Values estimated by a neural network for materials that may not exist:

ML-HSE06+SOC run on interface of GaAs with Zn₀.₁₂₅Mg₀.₈₇₅S, strained to GaAs (001) (remark: this method failed a lab check) finished: valence-band offset (first layer minus the second layer) = 2.38 eV
ML-r2SCAN with HSE06 band edges run on BaGeF6 [R-3m], interstitial F (remark: further charges may be stable) finished: (+1/0) thermodynamic transition level above the valence band edge = 1.20 eV
ML-r2SCAN+rVV10 run on CuC₃NH₄I bilayer (remark: this method failed a lab check) finished: separation energy per unit area = 0.224 J/m2
ML-HSE06 with spin-orbit coupling where it matters, averaged at 300 K, over all directions run on AgZn₂MnLa₂LiTe₇ [P-4, no. 81] finished: HSE06 mean hole effective mass m_h* = 0.60 mₑ
ML-r²SCAN run on amorphous Hf44W34Al22 oxynitride with 18% N (remark: a learned potential made the glass) finished: ε(0) = 15.5
ML-HSE06 run on AlCuSbO [P4/nmm, no. 129] finished: predicted E_g = 0.00 eV
an ML model of the study of a defect (r2SCAN, against HSE06's band edges, with one trapped carrier's self-interaction removed) run on Be₄BPS₄ [Pmn2₁, no. 31], Li substitutional on Be (Li_Be) (remark: further charges may be stable) finished: mid-gap defect formation energy in the most favourable chemical-potential limit = 0.37 eV
ML-HSEsol run on Ga₄MgLiAs₅ [I-4, no. 82] finished: predicted E_g = 1.41 eV
ML-r2SCAN+rVV10 run on amorphous La₃₆.₇Zr₂.₈O₆₀.₆ (remark: a learned potential made the glass) finished: density = 6.17 g/cm3
ML-r²SCAN run on ordered Ti₅Al₁.₂Ga₁.₈Ni [Ibam, no. 72] finished: bulk modulus = 130 GPa
ML-r²SCAN run on Rh₅Y₄Pt [P4/mmm, no. 123] finished: ΔE_f = -0.82 eV per atom
ML-r2SCAN+rVV10 run on Fe(110) on Nb₂C(01−12) (remark: this method failed a lab check) finished: interface separation energy = 3.77 J/m2
ML-HSE06 run on KAsTeO6 [P312], neutral O vacancy, O-rich finished: formation energy E_f = 2.58 eV
ML-r²SCAN run on titanium [P6₃/mmc, no. 194], Sn as a dilute alloying solute finished: heat of solution ΔH_sol from the pure element = -1.10 eV
ML-r2SCAN+rVV10 with HSE06 band edges run on BaSnO₃(110) covered by KCl(100) finished: valence-band offset (film minus the substrate) = -0.45 eV
ML-r2SCAN+rVV10 run on C₂₆H₃₈CuN₄O₈ [P1, no. 1] finished: hole effective mass m_p* = 22.7 mₑ
ML-r2SCAN+rVV10 with HSE06 band edges run on Ni(111) on BaO(110) finished: barrier height Φ_Bn = 0.81 eV
ML-r²SCAN run on Mo₃Ga contact to CdS(10-10) finished: interface energy per unit area = 1.32 J/m2
ML-r²SCAN run on AgPd₂Y₃ [P4/mmm, no. 123] finished: ω_p = 5.43 eV
ML-HSE06 run on amorphous Si70La23Ti7 oxide (remark: a learned potential made the glass) finished: predicted energy gap including band tails = 5.12 eV
ML-r2SCAN+U run on GaNb₆Ca₂B₄SbO₂₂ [P-1, no. 2] finished: hole effective mass m_p* = 7.8 mₑ
ML-r²SCAN run on GaReFe₂ [P4/mmm, no. 123] finished: bulk modulus = 188 GPa
ML-r²SCAN run on crystalline NbAlN₂ on top of a-HfO₂ (remark: a learned potential made the glass) finished: work of separation with slabs frozen at the interface geometry = 2.95 J/m2
ML-HSE06 run on PdNi₂Se₆ [C2/m, no. 12] finished: predicted E_g = 0.00 eV